Rough figures, taken from calculations and perturbed at random

| Crystal | Space group | System | Method | Remark | Result |
|---|---|---|---|---|---|
| bixbyite indium(III) oxide | - | (Hf$_{\mathrm{In}}$–Sn$_{\mathrm{In}}$) defect complex | approximate HSE06 hybrid DFT | - | binding energy of the complex (E$_F$ = E$_v$ + E$_g$/2, isolated defects minus complex) -0.52 eV |
| BN | F-43m | C on B's site next to C on B's site | approximate HSE06 hybrid DFT | - | binding energy of the complex (p-type limit, E$_F$ = E$_v$, isolated defects minus complex) -0.61 eV |
| 4H-silicon carbide | - | (Be$_{\mathrm{Si}}$–P$_{\mathrm{C}}$) defect complex | approximate HSE06 hybrid DFT | - | (0/−1) CTL above the VBM 0.54 eV |
| c-silicon | - | (Ge$_{\mathrm{Si}}$–Ge$_{\mathrm{Si}}$) defect complex | approximate HSE06 hybrid DFT | - | binding energy of the complex (p-type limit, E$_F$ = E$_v$, isolated defects minus complex) 0.1 eV |
| zinc-blende Si$_{0.5}$Ge$_{0.5}$ | F$\bar{4}$3m | (V$_{\mathrm{Si}}$–V$_{\mathrm{Si}}$) defect complex, long-range-ordered alloy | approximate HSE06 hybrid DFT | v_Si–v_Si(0) can rearrange into a lower defect; v_Si–v_Si can rearrange into a lower defect | binding energy of the complex (neutral pair from neutral constituents, isolated defects minus complex) 0.64 eV |
| 2H-WSe2 | P63/mmc | P on Se's site next to P on Se's site | approximate HSE06 hybrid DFT | P_Se–P_Se(-2) has its parts in two layers | binding energy of the complex (E$_F$ = E$_v$ + E$_g$/2, isolated defects minus complex) -0.14 eV |
| CaF2 | Fm-3m | Na on Ca's site next to Y on Ca's site | approximate HSE06 hybrid DFT | the host may rearrange around Na_Ca–Y_Ca(-2); the host may rearrange around Y_Ca(-1) | binding energy of the complex (n-type limit, E$_F$ = E$_c$, isolated defects minus complex) -0.31 eV |
| zinc-blende indium phosphide | F$\bar{4}$3m | (Cd$_{\mathrm{In}}$–V$_{\mathrm{P}}$) defect complex | approximate HSE06 hybrid DFT | - | (+2/0) CTL above the VBM 0.6 eV |
| zinc-blende ZnSe | - | Ga–vacancy pair moving on the Zn sublattice, q = -1 | approximate HSE06 hybrid DFT | - | three-dimensional migration energy 1.2 eV |
| ferroelectric orthorhombic hafnia | - | (C$_{\mathrm{O}}$–Ta$_{\mathrm{Hf}}$) defect complex | approximate HSE06 hybrid DFT | some electrons of C_O–Ta_Hf(-5) may be the host's own; C_O–Ta_Hf(-5) may not be converged | (−3/−5) CTL above the VBM 6.36 eV |
| 2H-aluminum nitride | - | (Hf$_{\mathrm{Al}}$–Ti$_{\mathrm{Al}}$) defect complex | approximate HSE06 hybrid DFT | - | (0/−1) CTL above the VBM 4.62 eV |
| diamond-cubic germanium | Fd$\bar{3}$m | (Ga$_{\mathrm{Ge}}$–F$_{\mathrm{i}}$) defect complex | approximate HSE06 hybrid DFT | - | binding energy of the complex (neutral pair from neutral constituents, isolated defects minus complex) 0.64 eV |
| ZnS | F-43m | N migration by the vacancy mechanism, zinc-blende, on S's site, paired with a vacancy of S, charge -1 | approximate r2SCAN meta-GGA | The lowest form's or the saddle's largest moves, in the smaller cell and then in HSE06, add up to over 0.8 Å, so HSE06's value is less sure | three-dimensional migration energy 3.5 eV |
| wurtzite gallium nitride | P6$_3$mc | (Al$_{\mathrm{Ga}}$–Be$_{\mathrm{i}}$) defect complex | approximate HSE06 hybrid DFT | - | binding energy of the complex ((Al$_{\mathrm{Ga}}$–Be$_{\mathrm{i}}$) (q = +2) from Al$_{\mathrm{Ga}}$ (q = 0) + Be$_{\mathrm{i}}$ (q = +2), isolated defects minus complex) -0.36 eV |
| zinc-blende ZnTe | - | Ga–vacancy pair moving on the Zn sublattice, q = -1 | approximate r2SCAN meta-GGA | - | three-dimensional migration energy 1.3 eV |
| ZB gallium arsenide | - | (S$_{\mathrm{As}}$–Zn$_{\mathrm{Ga}}$) defect complex | approximate HSE06 hybrid DFT | - | binding energy of the complex ((S$_{\mathrm{As}}$–Zn$_{\mathrm{Ga}}$) (q = 0) from S$_{\mathrm{As}}$ (q = +1) + Zn$_{\mathrm{Ga}}$ (q = -1), isolated defects minus complex) 0.96 eV |
| α-quartz silica | - | interstitial Fe diffusion, q = +1, unpaired electrons: 3 | approximate r2SCAN meta-GGA | - | migration energy (E$_m$) parallel to [0 0 1] 0.41 eV |
| MgO | Fm-3m | Na migration by the interstitial mechanism, rock-salt, charge +1 | approximate HSE06 hybrid DFT | - | three-dimensional migration energy 0.73 eV |
| monoclinic ordered Hf$_{0.5}$Zr$_{0.5}$O$_2$ | Pc | (F$_{\mathrm{O}}$–W$_{\mathrm{Hf}}$) defect complex, long-range-ordered alloy | approximate HSE06 hybrid DFT | - | (0/−1) CTL above the VBM 4.88 eV |
| rutile GeO2 | P42/mnm | As on Ge's site next to N on O's site | approximate HSE06 hybrid DFT | As_Ge–N_O(+4) has rearranged away from the named sites; As_Ge–N_O(+4) may not be converged | binding energy of the complex ((As$_{\mathrm{Ge}}$–N$_{\mathrm{O}}$) (q = +4) from As$_{\mathrm{Ge}}$ (q = +1) + N$_{\mathrm{O}}$ (q = +3), isolated defects minus complex) -0.25 eV |
| HfSiO4 | I41/amd | Ti on Hf's site next to a vacancy of Hf | approximate HSE06 hybrid DFT | the host may rearrange around Ti_Hf–v_Hf(+2); the host may rearrange around v_Hf(+2) | binding energy of the complex ((Ti$_{\mathrm{Hf}}$–V$_{\mathrm{Hf}}$) (q = +2) from Ti$_{\mathrm{Hf}}$ (q = 0) + V$_{\mathrm{Hf}}$ (q = +2), isolated defects minus complex) 1.13 eV |
| C | Fd-3m | Al on C's site next to interstitial C | approximate HSE06 hybrid DFT | Al_C–C_i(+3) has rearranged away from the named sites; Al_C–C_i(+3) may not be converged; Al_C–C_i(+2) has rearranged away from the named sites | (+3/+2) CTL above the VBM 0.72 eV |
| sapphire (aluminum oxide) | - | (Ti$_{\mathrm{Al}}$–H$_{\mathrm{i}}$) defect complex | approximate HSE06 hybrid DFT | - | (+1/0) CTL above the VBM 3.94 eV |
| β-gallium(III) oxide | - | (Cl$_{\mathrm{O}}$–N$_{\mathrm{O}}$) defect complex | approximate HSE06 hybrid DFT | Cl_O–N_O(+4) may not be converged | binding energy of the complex ((Cl$_{\mathrm{O}}$–N$_{\mathrm{O}}$) (q = +4) from Cl$_{\mathrm{O}}$ (q = +1) + N$_{\mathrm{O}}$ (q = +3), isolated defects minus complex) -1.51 eV |
| Y2O3 | Ia-3 | Cu migration by the interstitial mechanism, bixbyite, charge +1 | approximate r2SCAN meta-GGA | The test that the top is a first-order saddle didn't settle | three-dimensional migration energy 0.62 eV |
| InGaAs2 | P-4m2 | Ca migration by the interstitial mechanism, ordered zinc-blende, charge +2 | approximate r2SCAN meta-GGA | - | E$_m$ in the (0 0 1) plane 1.4 eV |
| zinc-blende gallium antimonide | F$\bar{4}$3m | (Si$_{\mathrm{Sb}}$–Si$_{\mathrm{Sb}}$) defect complex | approximate HSE06 hybrid DFT | - | binding energy of the complex (E$_F$ = E$_v$ + E$_g$/2, isolated defects minus complex) 0.05 eV |
| wurtzite beryllium oxide | - | interstitial Mo diffusion, q = +2, unpaired electrons: 2 | approximate r2SCAN meta-GGA | - | E$_m$ in the (0 0 1) plane 1.29 eV |
| rhombohedral LAO | - | interstitial Si diffusion, q = +4 | approximate r2SCAN meta-GGA | r2SCAN's barrier changed by +0.31 eV from the smaller supercell to the larger, so it may not be converged in the cell's size | three-dimensional migration energy 1.12 eV |
| WS2 | P63/mmc | Ta migration by the interstitial mechanism, bulk 2H, charge 0, unpaired electrons: 5 | approximate r2SCAN meta-GGA | If the spin changes on the way, to 1 unpaired electrons, the barrier in r2SCAN could be as low as 1.19 eV; If the spin changes on the way, to 1 unpaired electrons, the barrier in HSE06 could be as low as 1.63 eV; If the spin changes on the way, to 3 unpaired electrons, the barrier in r2SCAN could be as low as 1.25 eV; If the spin changes on the way, to 3 unpaired electrons, the barrier in HSE06 could be as low as 1.65 eV | E$_m$ in the (0 0 1) plane 1.8 eV |
| wurtzite zinc oxide | P6$_3$mc | (N$_{\mathrm{O}}$–N$_{\mathrm{O}}$) defect complex | approximate HSE06 hybrid DFT | - | binding energy of the complex ((N$_{\mathrm{O}}$–N$_{\mathrm{O}}$) (q = -1) from N$_{\mathrm{O}}$ (q = -1) + N$_{\mathrm{O}}$ (q = 0), isolated defects minus complex) 0.25 eV |
| monoclinic InGaZnO$_4$ (IGZO) | P2/m | (Si$_{\mathrm{Ga}}$–Sn$_{\mathrm{In}}$) defect complex, long-range-ordered alloy | approximate HSE06 hybrid DFT | - | binding energy of the complex (E$_F$ = E$_v$ + E$_g$/2, isolated defects minus complex) -0.42 eV |